{"formula": "Mg4Sn12Se3SCl24", "sg": "P21/c", "xc": "ML-r2SCAN+rVV10 shifted to the HSE06 gap", "Δn(λ → ∞)": 0.111}
{"formula": "C10H18OS4", "sg": "P2", "xc": "ML-r2SCAN+rVV10 shifted to the HSE06 gap", "Δn(λ → ∞)": 0.084}
{"formula": "RaCuZn2F8", "sg": "#2", "xc": "ML-r2SCAN shifted to the HSE06 gap", "Δn(λ → ∞)": 0.041}
{"formula": "Ba21Al9InSbAs23", "sg": "#15", "xc": "ML-r2SCAN+rVV10 shifted to the HSE06 gap", "Δn(λ → ∞)": 0.083}
{"formula": "SrCa(O2)2", "sg": "#2", "xc": "ML-r2SCAN shifted to the HSE06 gap", "Δn(λ → ∞)": 0.153}
{"formula": "CaZnS2", "sg": "P3m1", "xc": "ML-r2SCAN shifted to the HSE06 gap", "Δn(λ → ∞)": 0.032}
{"formula": "Sr6Ir(PN2)2N3", "sg": "#18", "xc": "ML-r2SCAN shifted to the HSE06 gap", "Δn(λ → ∞)": 0.32}
{"formula": "Rb8Sr2BiAs2P", "sg": "P-4", "xc": "ML-r2SCAN+rVV10 shifted to the HSE06 gap", "Δn(λ → ∞)": 0.041}
{"formula": "Rb2RuCl2F4", "sg": "#12", "xc": "ML-r2SCAN+rVV10 shifted to the HSE06 gap", "Δn(λ → ∞)": 0.154}
{"formula": "Ba2Hf3ZrW2O16", "sg": "#146", "xc": "ML-r2SCAN shifted to the HSE06 gap", "Δn(λ → ∞)": 0.055}
{"formula": "CsTlCdCl4", "sg": "P21/m", "xc": "ML-r2SCAN+rVV10 shifted to the HSE06 gap", "Δn(λ → ∞)": 0.050}
{"formula": "LiBaGaF6", "sg": "#163", "xc": "ML-r2SCAN shifted to the HSE06 gap", "Δn(λ → ∞)": 0.0031}
{"formula": "Ba3Ca3In2Sb4As12", "sg": "Pnnm", "xc": "ML-r2SCAN+rVV10 shifted to the HSE06 gap", "Δn(λ → ∞)": 0.198}
{"formula": "FrZnF3", "sg": "#161", "xc": "ML-r2SCAN shifted to the HSE06 gap + SOC", "Δn(λ → ∞)": 0.0028}
{"formula": "C18H12N4", "sg": "P-1", "xc": "ML-r2SCAN+rVV10 shifted to the HSE06 gap", "Δn(λ → ∞)": 0.78}
{"formula": "V2S2Br3F3", "sg": "#11", "xc": "ML-r2SCAN+rVV10 shifted to the HSE06 gap", "Δn(λ → ∞)": 0.55}
{"formula": "RbTlPb2Br6", "sg": "#146", "xc": "ML-r2SCAN+rVV10 shifted to the HSE06 gap", "Δn(λ → ∞)": 0.040}
{"formula": "RbAgThS3", "sg": "#63", "xc": "ML-r2SCAN+rVV10 shifted to the HSE06 gap", "Δn(λ → ∞)": 0.172}
{"formula": "LaMnIn3S7", "sg": "#11", "xc": "ML-r2SCAN+rVV10 shifted to the HSE06 gap", "Δn(λ → ∞)": 0.072}
{"formula": "C14H14CdCl2N2S", "sg": "#2", "xc": "ML-r2SCAN+rVV10 shifted to the HSE06 gap", "Δn(λ → ∞)": 0.39}
{"formula": "MnAlGaTe3Se", "sg": "#129", "xc": "ML-r2SCAN shifted to the HSE06 gap", "Δn(λ → ∞)": 0.100}
{"formula": "MnAl(GaO3)2", "sg": "P-1", "xc": "ML-r2SCAN+U shifted to the HSE06 gap", "Δn(λ → ∞)": 0.158}
{"formula": "C6H4Au2Cl6N2S2", "sg": "C2/c", "xc": "ML-r2SCAN+rVV10 shifted to the HSE06 gap", "Δn(λ → ∞)": 0.36}
{"formula": "As18H18N2Ga2", "sg": "Cc", "xc": "ML-r2SCAN+rVV10 shifted to the HSE06 gap", "Δn(λ → ∞)": 0.152}
{"formula": "Tl4MgF7", "sg": "#12", "xc": "ML-r2SCAN+U shifted to the HSE06 gap", "Δn(λ → ∞)": 0.117}
{"formula": "BiGeSe4", "sg": "#18", "xc": "ML-r2SCAN+rVV10 shifted to the HSE06 gap", "Δn(λ → ∞)": 0.29}
{"formula": "AgScV2O7", "sg": "#5", "xc": "ML-r2SCAN shifted to the HSE06 gap", "Δn(λ → ∞)": 0.108}
{"formula": "NaInHfF6", "sg": "P-31c", "xc": "ML-r2SCAN shifted to the HSE06 gap", "Δn(λ → ∞)": 0.0089}
{"formula": "Li2VH4", "sg": "#139", "xc": "ML-r2SCAN shifted to the HSE06 gap", "Δn(λ → ∞)": 0.104}
{"formula": "RbMgGaH6", "sg": "#149", "xc": "ML-r2SCAN shifted to the HSE06 gap", "Δn(λ → ∞)": 0.053}
{"formula": "InO(OH)", "sg": "Pnma", "xc": "ML-r2SCAN+U shifted to the HSE06 gap", "Δn(λ → ∞)": 0.0244}
{"formula": "Fr4MgIBr4Cl", "sg": "P-1", "xc": "ML-r2SCAN+rVV10 shifted to the HSE06 gap", "Δn(λ → ∞)": 0.0184}